formula & symmetry & case & theory & remark & result \\
\hline
In$_{0.375}$Ga$_{0.625}$P/GaAs$_{0.75}$Sb$_{0.25}$ heterojunction grown on GaAs(001) & - & - & ML-HSE06 with spin–orbit coupling & this method failed a lab check & ΔE$_{v}$ (In$_{0.375}$Ga$_{0.625}$P relative to GaAs$_{0.75}$Sb$_{0.25}$) -0.81 eV \\
Sc6BiAs2Se3 & C2/m & - & ML-r2SCAN+rVV10 & - & Drude plasma energy ħΩ_p 3.34 eV \\
Rb2Cu2Si4C7 & P1 & - & ML-HSE06 & - & predicted bandgap 1.58 eV \\
V12FeSn3 & Pmmm & (012) surface & ML-r2SCAN & - & specific surface energy 2.18 J/m² \\
non-crystalline Ga-As-Sb (34 at.% As and 13 at.% Sb, balance Ga) & - & - & ML-r2SCAN+D3 & a learned potential made the glass & predicted bandgap without tail states 1.50 eV \\
In12Bi4PdAu3 & R3m & - & ML-HSE06 & - & predicted bandgap 0.00 eV \\
MoRh$_{3}$ & P6$_{3}$/mmc & (10$\bar{1}$1)-oriented surface & ML-r2SCAN & - & oxygen adsorption energy calculated with the r²SCAN functional -1.03 eV \\
C2/c VS4(11-1) on F-43m SiC(110) & - & - & ML-r2SCAN+rVV10 & this method failed a lab check & work of interfacial separation 1.25 J/m² \\
Ce4Ni3N7 & Immm & (001) surface & an ML model of the study of adsorption in HSE06+D4 (starting from r2SCAN+rVV10's structures) & - & energy of adsorption of CO from the D4-corrected HSE06 hybrid functional -1.41 eV \\
Nb(110)/single-layer MoSe$_{2}$ junction & - & - & ML-r2SCAN+rVV10 & - & unrelaxed work of adhesion 1.70 J/m² \\
Tl6Sn2GeS12 & P3 & - & ML-evGW0 & - & predicted bandgap 2.24 eV \\
LaAuAsO & P4/nmm & - & ML-HSE06 & - & predicted bandgap 0.00 eV \\
Y$_{2}$MgO$_{4}$ & C2/m & - & ML-r2SCAN & - & static dielectric constant ε$_{0}$ 17.0 \\
non-crystalline SiAlLaON (31.7 at.% Si, 2.9 at.% Al, 1.8 at.% La, 49.6 at.% O and 14 at.% N) & - & - & ML-r2SCAN & a learned potential made the glass & formation energy -2.48 eV atom⁻¹ \\
non-crystalline Te-Sb-Sn-Ga (36 at.% Sb, 11 at.% Sn and 10 at.% Ga, balance Te) & - & - & ML-r2SCAN+rVV10 & a learned potential made the glass & formation energy -0.06 eV atom⁻¹ \\
SrAgAs & P2$_{1}$3 & - & ML-r2SCAN & - & hole eff. mass 0.48 m0 \\
LaTiBa & F$\bar{4}$3m & (110)-oriented surface & ML-r2SCAN & - & specific surface energy 0.49 J/m² \\
Nd2Te & I4/mmm & (001) surface & ML-r2SCAN+rVV10 & - & specific surface energy 0.92 J/m² \\
Ga$_{3}$SrSe$_{4}$ & I4$_{1}$/a & - & ML-r2SCAN+rVV10 & without LO-TO splitting & ω$_{max}$(Γ) 287 cm⁻¹ \\
Mg$_{14}$GaCrO$_{16}$ & Pm & - & ML-r2SCAN+U & - & hole eff. mass 5.7 m0 \\
LaWO$_{4}$Br & Pc & - & ML-r2SCAN & - & ΔH$_{f}$ -2.79 eV atom⁻¹ \\
Cs$_{2}$NiTe & P2$_{1}$/m & - & ML-r2SCAN & - & predicted bandgap 0.69 eV \\
NaSbO$_{3}$/LaGaO$_{3}$ heterojunction grown on K$_{0.5}$Ag$_{0.5}$TaO$_{3}$(001) & - & - & an ML model of a dielectric-dependent hybrid with spin–orbit coupling & this method failed a lab check & ΔE$_{c}$ (LaGaO$_{3}$ relative to NaSbO$_{3}$) 3.23 eV \\
Li2Ca(HF2)4 & P4/nnc & - & ML-r2SCAN & - & predicted bandgap 7.71 eV \\
ZnTi$_{4}$N$_{2}$S & Pm & - & ML-r2SCAN & - & predicted bandgap 0.00 eV \\
non-crystalline P-Se-Si (28 at.% Se and 26 at.% Si, balance P) & - & - & ML-r2SCAN+rVV10 & a learned potential made the glass & formation energy -0.17 eV atom⁻¹ \\
Hf$_{2}$TeF$_{6}$ & C2/m & (131)-oriented surface & ML-r2SCAN+U+rVV10 & - & ionization energy 6.12 eV \\
Rb2ZrSi2O7 & P21/m & - & ML-HSE06 & - & predicted bandgap 6.36 eV \\
CdPtCl$_{6}$ & P$\bar{3}$1c & absolute temperature 300 K & ML-r2SCAN+rVV10 & - & k$_{L}$ (no isotope scattering) 1.62 W m-1 K-1 \\
bilayer NbSiTe3 & - & - & ML-r2SCAN+rVV10 & this method failed a lab check & interlayer separation energy 0.313 J/m² \\
MgPt$_{2}$ & P6$_{3}$/mmc & (10$\bar{1}$2)-oriented surface & ML-RPBE & - & RPBE E$_{ad}$(CO) -1.57 eV \\
PdCoO$_{2}$/Si(001) stack, with Pt segregation & - & - & ML-r2SCAN with HSE06 band edges & this method failed a lab check & n-type Schottky barrier height 0.42 eV \\